These calculated values have been blurred a little, so none is exact

* β-Ga2O3, Be_Ga substitution next to Zn at a Ga site: approximate HSE06 (remark: the host may rearrange around Be_Ga–Zn_Ga(+1)) energy released by the reaction Be_Ga(0) + Zn_Ga(+1) → Be_Ga–Zn_Ga(+1) 0.75 eV